Surrogate-model predictions

Task: estimate the ML-estimated HSE06 result for S(C) diffusing via V(C) [0] in 4H-SiC.
Answer: kinetic barrier to long-range diffusion 3.79 eV

Task: estimate the estimated HSE06 result for Cd(Al) diffusing via V(Al) in the -4 charge state in Al2O3 (R-3c) (corundum).
Answer: hopping barrier for long-range diffusion 2.42 eV